Surrogate-model predictions

[ML-estimated r²SCAN+rVV10] film of cubic LaPb3(111) on cubic Ge(111) (remark: this method failed a lab check: work of separation): work of separation = 1.6 J/m²
[ML-estimated r²SCAN+rVV10] P42/mnm TaO2(101) on Cmcm FeAl6(001): work of separation = 1.8 J/m²
[ML-estimated r²SCAN+rVV10] film of L12 NbRh3(111) on rhombohedral Sr3P2O8(0001) (remark: this method failed a lab check: work of separation): work of separation = 0.9 J/m²
[ML-estimated r²SCAN+rVV10] film of cubic ScSb(100) on hexagonal Mg(0001): work of separation = 1 J/m²
[ML-estimated r²SCAN+rVV10] film of FeSi-type PdGa(111) on trigonal TiS2(0001) (remark: this method failed a lab check: work of separation): work of separation = 1.2 J/m²
[ML-estimated r²SCAN+rVV10] interface between Ti(0001) and Ta-ended Ta2N(0001) (remark: this method has passed no lab check, and failed one on pairs that react): work of separation = 5.1 J/m²
[ML-estimated r²SCAN+rVV10] film of cubic LiI(100) on cubic BaSnO3(110): work of separation = 0.9 J/m²
[ML-estimated r²SCAN+rVV10] film of hexagonal V2AlC(0001) on ferroelectric orthorhombic HfO2(100) (remark: this method failed a lab check: work of separation): work of separation = 2.5 J/m²
[ML-estimated r²SCAN+rVV10] film of wurtzite-stannite Cu2CdSiS4(110) on cubic ZnFe2O4(111): work of separation = 1 J/m²
[ML-estimated r²SCAN+rVV10] film of rutile-type IrO2(110) on cubic SrTiO3(110) (remark: this method failed a lab check: work of separation): work of separation = 1.4 J/m²
[ML-estimated r²SCAN+rVV10] film of tetragonal Mo2N(100) on orthorhombic CrB(111): work of separation = 3.8 J/m²
[ML-estimated r²SCAN+rVV10] film of CaF2-type NiSi2(110) on cubic TiRu(100): work of separation = 4.3 J/m²